Surrogate-model predictions for real and hypothetical materials (not calculations):

With ML-r2SCAN+rVV10, we obtain for Sb(0001) on TiO2(101) (rutile structure) (remark: this method failed a lab check) a work of separation of 0.3 J/m².